- orthorhombic Al2Mo3O12, point defect Nb_Mo: ML-DD-RSH-CAM (remark: further charges may be stable) (−/0) thermodynamic transition level above the valence band edge 3.09 eV
- R-3m KYS2(10-14) on R-3 MgTiO3(01-12): ML-r2SCAN+rVV10 with HSE06 band edges valence band discontinuity ΔEv (positive if higher in KYS2) 1.95 eV
- HoHfZrMnFe8 in I4mm: ML-r²SCAN unscreened plasma frequency 3.07 eV
- LiScBeP2 in P3m1, (20-23) surface: ML-r²SCAN IP 4.26 eV
- LaMg2TaN4 in P3_121: ML-DD-RSH-CAM with spin-orbit coupling estimated band-gap energy 4.01 eV
- amorphous Ta71Ti16W13 oxide: ML-r2SCAN+rVV10 (remark: a learned potential made the glass) formation energy per atom -2.95 eV atom⁻¹
- AlAs1−xPx (x = 0.8125)/InAs1−xPx (x = 0.875), (110) orientation, at the in-plane lattice constant of InP: ML-HSE06 + spin-orbit coupling (remark: this method failed a lab check) conduction band discontinuity ΔEc (positive if higher in InAs0.125P0.875) -0.09 eV
- YHfGe in P4/nmm: ML-r²SCAN shear modulus 54 GPa
- Ir2Zn5Ga in Immm, (100)-oriented surface: ML-r²SCAN surface energy γ 1.19 J m-2
- Ca2Si in Pnma: ML-r²SCAN isotopically pure average lattice thermal conductivity at 300 K (r2SCAN, BTE) 2.37 W/m·K
- BaAu3Sb in Cmcm, (010) surface: ML-BEEF-vdW, on RPBE's structures adsorption energy ΔE_H calculated with the BEEF-vdW functional 0.19 eV
- C12H15BO4S in P-1: ML-r2SCAN+rVV10 hole effective mass mp* 7.3 mₑ
- TlBO2 in P4_1, (101)-oriented surface: an ML model of the study of adsorption in HSE06 (starting from r2SCAN's structures) CO adsorption energy (HSE06) -0.16 eV
- GeS in Pnma, (101) surface: ML-r2SCAN+rVV10 surface energy γ 0.36 J m-2
- PtAsSe4 in C2/m: ML-HSE estimated band-gap energy 0.00 eV
- cubic BeTe(110)/rhombohedral Bi2GeTe4(0001) stack: ML-r2SCAN+rVV10 with HSE06 band edges valence band discontinuity ΔEv (positive if higher in BeTe) -0.34 eV